Surrogate-model predictions

Compound & Symmetry & Case & Method & Remark & Result \\
\hline
zinc-blende ZnS & - & Ge at a site normally held by Zn and a vacancy left by a missing Zn atom side by side & ML-HSE06 & shallow levels aren't counted & transition level above valence band (0/-2) 2.59 eV \\
crystalline InGaZnO4, with Ga and Zn ordered in rows & - & nearest-neighbour pair of the Be-on-In substitution and Al at a site normally held by Ga & estimated HSE06 & shallow levels aren't counted & thermodynamic +1/0 level above the valence band 0.35 eV \\
β-Ga2O3 & - & copper in place of one gallium atom next to a lithium atom at an interstitial site & ML-HSE06 & shallow levels aren't counted & energy of the 0/-1 transition above the valence band top 2.21 eV \\
α-Al2O3 & R-3c & Cd_Al-La_Al pair & ML-predicted HSE06 & shallow levels aren't counted & transition level above valence band (+1/0) 0.75 eV \\
zinc-blende BN & - & 1NN complex of O at a site normally held by N with La on the B sublattice & ML-estimated HSE06 & shallow levels aren't counted & ε(+2/+1) referenced to the valence band edge 0.01 eV \\
hexagonal La2O3 & - & Y on La's site next to interstitial C & surrogate HSE06 & shallow levels aren't counted & transition level above valence band (+2/0) 3.04 eV \\
bixbyite In2O3 & - & single C interstitial adjacent to substitutional Ga on the In site & ML-predicted HSE06 & shallow levels aren't counted & location of ε(+1/0) above the valence band edge 2.51 eV \\
monoclinic HfO2 & P21/c & Sn on Hf's site next to interstitial C & estimated HSE06 & shallow levels aren't counted & transition level above valence band (+2/+1) 2.96 eV \\
wurtzite ZnO & - & Ca on Zn's site next to Te on O's site & estimated HSE06 & shallow levels aren't counted & +3/+2 ionization level above the VBM 0.09 eV \\
In0.5Ga0.5As, with In and Ga in alternate (001) planes (the real alloy is mostly random) & - & complex of silicon at an indium site and substitutional tantalum on the indium sublattice & ML-estimated HSE06 & shallow levels aren't counted & ε(+3/+2) − E_V 0.11 eV \\
zinc-blende CdTe & - & N at an interstitial site adjacent to the Ag_Cd substitutional defect & estimated HSE06 & shallow levels aren't counted & transition level above valence band (-1/-2) 1.12 eV \\
wurtzite GaN & - & nearest-neighbour pair of the Co_i defect and substitutional Be on the Ga site & ML-predicted HSE06 & shallow levels aren't counted & location of ε(+1/0) above the valence band edge 2.07 eV \\
silicon & - & extra, interstitial Mn atom beside Pt substituting for Si & ML-estimated HSE06 & shallow levels aren't counted & (+2/+1) level measured from the valence band maximum 0.04 eV \\
litharge-type SnO & - & Ga replacing a Sn atom paired with Te in place of one O atom & estimated HSE06 & shallow levels aren't counted & ε(+1/0) − E_V 0.22 eV \\
alpha-quartz SiO2 & - & Sc on Si's site next to interstitial F & ML-estimated HSE06 & shallow levels aren't counted & thermodynamic 0/-1 level above the valence band 2.11 eV \\
bixbyite Sc2O3 & - & P substituting for O immediately neighbouring the P-on-Sc substitution & ML-HSE06 & shallow levels aren't counted & ε(+1/-1) above the valence band maximum 4.25 eV \\
monoclinic ZrO2 & P21/c & Si_Zr-Zr_O complex & ML-estimated HSE06 & shallow levels aren't counted & thermodynamic +1/0 level above the valence band 3.82 eV \\
HfZrO4 & Pc & Y at a site normally held by Zr paired with an empty Zr lattice site at nearest-neighbour distance, an ordered alloy & estimated HSE06 & shallow levels aren't counted & -3/-5 ionization level above the VBM 2.18 eV \\
4H-SiC & P63mc & B_C-Pd_Si complex & surrogate HSE06 & shallow levels aren't counted & location of ε(0/-1) above the valence band edge 1.26 eV \\
Cu2O & Pn-3m & V_O-Fe_i complex & ML-estimated HSE06 & shallow levels aren't counted & E(+1/0) − E_VBM 1.59 eV \\
cubic Y2O3 & - & germanium substituting for yttrium next to a S_O substitution & ML-estimated HSE06 & shallow levels aren't counted & thermodynamic +5/+3 level above the valence band 0.73 eV \\
zircon, ZrSiO4 & - & nearest-neighbor pair of substitutional tantalum on the zirconium sublattice and an indium atom occupying a zirconium site & ML-HSE06 & shallow levels aren't counted & energy of the +1/0 transition above the valence band top 0.21 eV \\
β-Si3N4 & P63/m & Ba replacing a Si atom next to a Ti_Si substitution & ML-HSE06 & shallow levels aren't counted & location of ε(0/-1) above the valence band edge 1.97 eV \\
hafnon, HfSiO4 & - & chlorine substituting for oxygen paired with substitutional yttrium on the silicon sublattice & surrogate HSE06 & shallow levels aren't counted & E(+2/+1) − E_VBM 0.55 eV \\
diamond & - & S on C's site next to Ti on C's site & ML-predicted HSE06 & shallow levels aren't counted & ε(+2/+1) − E_V 1.93 eV \\
fluorite CaF2 & - & hafnium substituting for calcium paired with tantalum substituting for calcium & estimated HSE06 & shallow levels aren't counted & E(+2/+1) − E_VBM 7.24 eV \\
SiGe, ordered as zinc blende (the real alloy is random) & - & Be at an interstitial site in the first coordination shell of the H_i defect & ML-predicted HSE06 & shallow levels aren't counted & E(+1/-1) − E_VBM 0.92 eV \\
ceria (CeO2) & Fm-3m & single Cr interstitial with the N_i defect as its nearest neighbour & surrogate HSE06 & shallow levels aren't counted & location of ε(+2/+1) above the valence band edge 2.04 eV \\
tetragonal SrTiO3 & - & hydrogen atom at an interstitial site beside substitutional sulfur on the oxygen sublattice & surrogate HSE06 & shallow levels aren't counted & transition level for +3/+1 relative to the VBM 1.52 eV \\
zinc-blende GaAs & - & Mo_Ga-W_Ga pair & ML-estimated HSE06 & shallow levels aren't counted & transition level above valence band (+3/+2) 0.06 eV \\
cubic GaP & - & P interstitial next to a single H interstitial & estimated HSE06 & shallow levels aren't counted & transition level above valence band (+2/+1) 0.1 eV \\
cubic InP & F-43m & interstitial F atom and one C atom in place of a host P atom side by side & surrogate HSE06 & shallow levels aren't counted & 0/-2 thermodynamic level (from VBM) 0.99 eV \\